Surrogate-model predictions

- SnO2 in P42/mnm, Nb interstitial [+3], rutile: ML-HSE06 migration barrier 1.66 eV
- silicon, -1 state of Cd_Si bound to a nearest-neighbour Si vacancy: estimated HSE06 migration enthalpy 1.82 eV
- SnO in P4/nmm, +5 state of Ta in interstitial configuration, tetragonal: surrogate r2SCAN migration barrier 1.4 eV
- GaP in F-43m, interstitial Mn atom with charge +1, zinc-blende: estimated HSE06 migration energy 0.55 eV
- TiSi2 in Fddd, F migration by the interstitial mechanism, C54: ML-estimated r2SCAN migration barrier 0.92 eV
- SiO2 in P3221, H(i) carrying total charge -1, α-quartz: surrogate r2SCAN migration energy 0.85 eV
- BeO in P63mc, interstitial W diffusion, wurtzite, charge +6: ML-estimated r2SCAN migration barrier 3.67 eV
- Si3N4, Mg atom at an interstitial site in the 0 charge state, β-phase: ML-r2SCAN migration barrier 0.34 eV
- rutile GeO2, Lu on the Ge site paired with a Ge vacancy carrying total charge -5: surrogate HSE06 long-range migration barrier 2.69 eV
- bulk 2H-MoS2, Ca(i) with charge +2: estimated HSE06 kinetic barrier to long-range diffusion 1.35 eV
- GaN, interstitial Sr carrying total charge +2, wurtzite: estimated r2SCAN migration barrier 1.08 eV
- Al2O3, mobile interstitial P carrying total charge +1, corundum: estimated r2SCAN kinetic barrier to long-range diffusion 2.06 eV
- GaSb in F-43m, Hf in interstitial configuration carrying total charge +2, zinc-blende: ML-estimated r2SCAN diffusion barrier 1.61 eV
- β-Ga2O3, Sb interstitial in charge state +1: surrogate r2SCAN diffusion barrier 0.62 eV
- rutile TiO2, Fe atom at an interstitial site carrying total charge 0: ML-HSE06 rate-limiting migration barrier 0.74 eV
- tetragonal ZrO2, N substituting O and migrating via a O vacancy carrying total charge +1: ML-r2SCAN migration energy 1.13 eV
- SiC in P63mc, migration of interstitial magnesium, 4H, charge 0: ML-estimated r2SCAN energy barrier for diffusion (excluding formation) 1.96 eV
- zinc-blende ZnTe, H interstitial in the +1 charge state: ML-estimated r2SCAN hopping barrier for long-range diffusion 0.5 eV
- bulk 2H-WS2, mobile interstitial Ge [+1]: surrogate r2SCAN activation energy for migration 1.24 eV
- SrTiO3 in I4/mcm, N_O–V_O complex in the -1 charge state, tetragonal: ML-estimated r2SCAN rate-limiting migration barrier 2.26 eV
- ZnSe in F-43m, Ti migration by the interstitial mechanism, zinc-blende, charge +2: estimated HSE06 diffusion barrier 1.28 eV
- In2O3 in Ia-3, interstitial Ti, q = +2, bixbyite: surrogate r2SCAN long-range migration barrier 1.66 eV
- AlAs in F-43m, P atom at an interstitial site in charge state +1, zinc-blende: estimated r2SCAN migration energy 0.84 eV
- La2O3 in P-3m1, Zr migration by the interstitial mechanism, hexagonal, charge +2: ML-predicted HSE06 migration barrier 1.59 eV